Properties predicted by machine learning for materials that may not exist.

ThNI [P4/nmm, tetragonal], Ru_Th / ML-r2SCAN+rVV10 with HSE06 band edges (remark: further charges may be stable) / (+/0) defect level above the top of the valence band: 0.85 eV
junction between HgxZn1−xS (x = 0.4375) and Hg0.0625Zn0.9375Se0.9375Te0.0625 on In0.1875Al0.8125As(001) / ML-HSE06 with spin–orbit coupling (remark: this method failed a lab check) / Ec(Hg0.0625Zn0.9375Se0.9375Te0.0625) - Ec(Hg0.4375Zn0.5625S): 0.72 eV
SrY4Al5 [P4/mmm, tetragonal] / ML-r2SCAN / bulk modulus B: 56 GPa
CsErPo2 [R-3m, rhombohedral] / ML-HSE06 (remark: 4f levels left out) / estimated electronic band gap: 1.60 eV
BaCaSn [Pnma, orthorhombic], neutral V_Ba, Ba-rich / ML-r2SCAN+rVV10 / formation energy E_f: 2.85 eV
Na2ReCl6 [R-3, rhombohedral] / ML-r2SCAN+rVV10 / formation energy: -1.48 eV/atom
BaMgPdPtO6(10-11) surface [P-31m, trigonal], from the bulk band edges / ML-HSE06 / ionization potential (IP): 6.30 eV
SiO2-La2O3 glass (molar ratio 68.4:31.6) / ML-r2SCAN+rVV10 (remark: a learned potential made the glass) / elastic modulus (E): 76 GPa
crystalline PtZr/a-Al2O3 interface / ML-r2SCAN (remark: a learned potential made the glass; this method failed a lab check) / effective gate work function φm,eff: 3.86 eV
LaTe3(211) surface [I4/mcm, tetragonal] / ML-r2SCAN+rVV10 / electron work function: 4.70 eV
Sc(0001) contact to monolayer SnSe2 / ML-r2SCAN+rVV10 / rigid work of separation: 7.67 J/m²
ScB2 contact on GaP(001) / ML-r2SCAN with HSE06 band edges (remark: this method failed a lab check) / n-type barrier height: 0.94 eV